Estimated by a model fitted to DFT

estimated HSE06 run on monoclinic HfO2 (P21/c), Se on O's site next to Y on Hf's site finished: Eb for (Se_O–Y_Hf)^{-} from Se_O^{0} + Y_Hf^{-} (positive = bound) = 0.18 eV
estimated HSE06 run on diamond-cubic Ge (Fd-3m), Mg on Ge's site next to Zn on Ge's site finished: Eb for neutral defects (positive = bound) = -0.1 eV
estimated HSE06 run on monoclinic ZrO2 (P21/c), N on O's site next to interstitial N (remark: shallow levels aren't counted) finished: (2-/3-) thermodynamic transition level above the valence band edge = 3.92 eV
ML-estimated r²SCAN run on iridium (Fm-3m, No. 225), diffusion of Ir-site P via Ir vacancies, fcc finished: migration barrier = 1.64 eV
estimated HSE06 run on β-silicon nitride, Ti-on-Si substitution neighboring a Ti-on-Si substitution (remark: shallow levels aren't counted) finished: (-/2-) thermodynamic transition level above the valence band edge = 4.19 eV
surrogate HSE06 run on wurtzite BeO (P63mc), As on O's site next to Hf on Be's site finished: Eb for (As_O–Hf_Be)^{3+} from As_O^{+} + Hf_Be^{2+} (positive = bound) = -0.79 eV
estimated HSE06 run on zinc-blende gallium phosphide, Fe interstitial neighboring an Ag-on-Ga substitution finished: Eb for neutral defects (positive = bound) = 1.7 eV
ML-HSE06 run on hexagonal lanthanum oxide, H interstitial neighboring a S-on-O substitution (remark: shallow levels aren't counted) finished: (5+/3+) thermodynamic transition level below the conduction band edge = 4.02 eV